amorphous Al97Zr3 oxynitride with 50% N was studied in ML-r2SCAN with HSE06's shift (remark: a learned potential made the glass; this method failed a lab check), where its predicted Tauc-plot optical bandgap equals 4.10 eV.